Learned estimates of DFT results for possibly hypothetical materials:

When intermetallic FeCa3 in Pm-3m, cubic is calculated with ML-DFT-r2SCAN, the mean linear thermal expansion at 300 K is 18 ppm/K.